Ca₄OS₃ (space group No. 25) by ML-r2SCAN -> r2SCAN band gap without spin-orbit coupling 2.9 eV
RhAu2I6F3 (space group C2/m) by ML-r2SCAN -> r2SCAN band gap without spin-orbit coupling 0.4 eV
Sc₂(HPO₃)₃ (space group No. 176) by ML-r2SCAN -> r2SCAN band gap without spin-orbit coupling 5.5 eV
BaRaAl₄H₁₆ (space group No. 156) by ML-r2SCAN -> r2SCAN band gap without spin-orbit coupling 4.5 eV
Cs₃Sn₂As₂IF₁₂ (space group No. 146) by ML-r2SCAN -> r2SCAN band gap without spin-orbit coupling 3.6 eV
ordered CaTe₀.₇₅Se₀.₂₅ (space group No. 13) by ML-r2SCAN -> r2SCAN band gap without spin-orbit coupling 2.0 eV
KZn₂AlF₈ (space group No. 166) by ML-r2SCAN -> r2SCAN band gap without spin-orbit coupling 5.5 eV
C₁₀H₄Br₅NO₂S (space group No. 2) by ML-r2SCAN -> r2SCAN band gap without spin-orbit coupling 2.5 eV
MoNOF₇ (space group No. 2) by ML-r2SCAN -> r2SCAN band gap without spin-orbit coupling 3.2 eV
TiSnO4 (space group P63/mmc) by ML-r2SCAN -> r2SCAN band gap without spin-orbit coupling 2.3 eV
CsXeI₇ (space group No. 198) by ML-r2SCAN -> r2SCAN band gap without spin-orbit coupling 1.4 eV
NbVO₅ (space group No. 129) by ML-r2SCAN -> r2SCAN band gap without spin-orbit coupling 2.1 eV
CsRb₂KAg₄ (space group No. 166) by ML-r2SCAN -> r2SCAN band gap without spin-orbit coupling 0.3 eV
potassium terephthalate (space group No. 14) by ML-r2SCAN -> r2SCAN band gap without spin-orbit coupling 3.8 eV
CdZn₃Sb₂Te₃ (space group No. 17) by ML-r2SCAN -> r2SCAN band gap without spin-orbit coupling 1.0 eV
Rb₂Na₂TiO₄ (space group No. 61) by ML-r2SCAN -> r2SCAN band gap without spin-orbit coupling 4.0 eV
CsK(H₆SeO₆)(SO₄) (space group No. 14) by ML-r2SCAN -> r2SCAN band gap without spin-orbit coupling 5.3 eV
C₁₄H₁₈BrNOS (space group No. 4) by ML-r2SCAN -> r2SCAN band gap without spin-orbit coupling 3.7 eV
HgCaO2 (space group P-4m2) by ML-r2SCAN -> r2SCAN band gap without spin-orbit coupling 1.5 eV
K2La(CO3)(PO4) (space group P21/m) by ML-r2SCAN -> r2SCAN band gap without spin-orbit coupling 5.2 eV
CaGe₂TeO₈ (space group No. 12) by ML-r2SCAN -> r2SCAN band gap without spin-orbit coupling 2.7 eV
Cs₂KLuCl₆ (space group No. 225) by ML-r2SCAN -> r2SCAN band gap without spin-orbit coupling 6.0 eV
KY(CN₂)₂ (space group No. 60) by ML-r2SCAN -> r2SCAN band gap without spin-orbit coupling 4.1 eV
Mg₄Ta₄CuNiO₁₆ (space group No. 15) by ML-r2SCAN -> r2SCAN band gap without spin-orbit coupling 1.4 eV
Tl₆US₆ (space group No. 148) by ML-r2SCAN -> r2SCAN band gap without spin-orbit coupling 1.1 eV
Sr₂Li₂AsP (space group No. 187) by ML-r2SCAN -> r2SCAN band gap without spin-orbit coupling 1.5 eV
Ba₂HgP₂ (space group No. 72) by ML-r2SCAN -> r2SCAN band gap without spin-orbit coupling 0.8 eV
Rb₂KLuAs₂ (space group No. 72) by ML-r2SCAN -> r2SCAN band gap without spin-orbit coupling 1.4 eV
SrCu2HfS4 (space group I222) by ML-r2SCAN -> r2SCAN band gap without spin-orbit coupling 1.3 eV
Ba₄Sb₂SiS₁₁ (space group No. 36) by ML-r2SCAN -> r2SCAN band gap without spin-orbit coupling 1.9 eV
CaAsLiS3 (space group R-3m) by ML-r2SCAN -> r2SCAN band gap without spin-orbit coupling 1.7 eV
SnGe₂I₆ (space group No. 43) by ML-r2SCAN -> r2SCAN band gap without spin-orbit coupling 2.0 eV